These calculated values have been blurred a little, so none is exact

α-aluminum oxide (R-3c), C-Si pair (C_Al–Si_Al) by approximate HSE06 (remark: the host may rearrange around C_Al(-2)) -> binding energy (positive if they attract) (C_Al(-2) + Si_Al(+1) → C_Al–Si_Al(-1)) 1.89 eV
A-type lanthana, Si-vacancy pair (Si_La–V_La) by approximate HSE06 (remark: the host may rearrange around Si_La–v_La(+1); Si_La–v_La can rearrange into a lower defect; the host may rearrange around v_La(0)) -> binding energy (positive if they attract) (Si_La(+1) + v_La(0) → Si_La–v_La(+1)) 0.38 eV
bixbyite indium(III) oxide, Mo-Si pair (Mo_In–Si_In) by approximate HSE06 -> binding energy (positive if they attract) (Mo_In(+2) + Si_In(+1) → Mo_In–Si_In(+3)) 0.09 eV
C (Fd-3m), B on C's site next to Si on C's site by approximate HSE06 -> binding energy (positive if they attract) (B_C(-1) + Si_C(0) + h⁺ → B_C–Si_C(0)) 0.24 eV
β-Ga2O3 (C2/m), C on O's site next to interstitial Li by approximate HSE06 -> binding energy (positive if they attract) (C_O(-2) + Li_i(+1) → C_O–Li_i(-1)) 1.51 eV
baddeleyite-type hafnia, S-Li pair (S_O–Li_i) by approximate HSE06 (remark: S_O–Li_i(+7) may not be converged; the host may rearrange around S_O–Li_i(+7); S_O(+8) may not be converged; a level of S_O–Li_i may be missing) -> binding energy (positive if they attract) (Fermi level at the host's own trapped hole's level) -2.2 eV
wurtzite AlN (P63mc), Sc on Al's site next to Y on Al's site by approximate HSE06 -> binding energy (positive if they attract) (between neutral defects) -1.05 eV
wurtzite GaN (P63mc), Al on Ga's site next to As on N's site by approximate HSE06 -> binding energy (positive if they attract) (Fermi level at the conduction band's bottom) 0.23 eV
h-boron nitride, Al-Al pair (Al_B–Al_B) by approximate HSE06 (remark: Al_B–Al_B(0) has rearranged away from the named sites) -> binding energy (positive if they attract) (between neutral defects) 0.35 eV
4H-silicon carbide (P63mc), B-Cl pair (B_C–Cl_C) by approximate HSE06 -> binding energy (positive if they attract) (B_C(-1) + Cl_C(-1) → B_C–Cl_C(-2)) 0.24 eV
monoclinic zirconium dioxide, Hf-N pair (Hf_Zr–N_O) by approximate HSE06 -> binding energy (positive if they attract) (Fermi level at mid-gap) -0.15 eV
ordered Hf0.5Zr0.5O2 (Pc), N-Si pair (N_O–Si_Hf), ordered alloy by approximate HSE06 -> binding energy (positive if they attract) (N_O(-1) + Si_Hf(0) → N_O–Si_Hf(-1)) 0.66 eV
β-silicon nitride (P63/m), B-Si pair (B_Si–Si_N) by approximate HSE06 (remark: B_Si–Si_N(-2) can rearrange into a lower defect; B_Si–Si_N can rearrange into a lower defect) -> binding energy (positive if they attract) (B_Si(-1) + Si_N(-1) → B_Si–Si_N(-2)) 0.26 eV
zinc-blende InP (F-43m), Be on In's site next to Mg on In's site by approximate HSE06 -> binding energy (positive if they attract) (Fermi level at mid-gap) -0.27 eV
Si (silicon), Ge-Zn pair (Ge_Si–Zn_Si) by approximate HSE06 -> binding energy (positive if they attract) (Ge_Si(0) + Zn_Si(0) → Ge_Si–Zn_Si(0)) 0.07 eV
anatase (titanium dioxide), Al-Nb pair (Al_Ti–Nb_Ti) by approximate HSE06 -> binding energy (positive if they attract) (Al_Ti(-1) + Nb_Ti(+1) → Al_Ti–Nb_Ti(0)) 0.16 eV